These calculated values have been blurred a little, so none is exact

hexagonal La2O3 (P-3m1), Hf on La's site next to N on O's site / approximate HSE06 / pair binding energy for Hf_La⁻ + N_O⁻ -> (Hf_La–N_O)²⁻ (positive = bound) 0.45 eV
gallium mononitride, scandium–aluminum defect pair (Sc_Ga–Al_Ga) / approximate HSE06 / pair binding energy for neutral pair from neutral constituents (positive = bound) 0.27 eV